compound & method & remark & result \\
\hline
ML PtS$_2$ supported on NiAl(110) & ML-r2SCAN+rVV10 with HSE06 band edges & this method failed a lab check & n-type SBH 1.22 eV \\
β-AlGaO$_3$–β-Al$_{0.25}$In$_{0.5}$Ga$_{1.25}$O$_3$ heterointerface on β-Ga$_2$O$_3$(001) & an ML model of a dielectric-dependent hybrid+SOC & this method failed a lab check & conduction-band edge of β-Al$_{0.25}$In$_{0.5}$Ga$_{1.25}$O$_3$ above that of β-AlGaO$_3$ -1.09 eV \\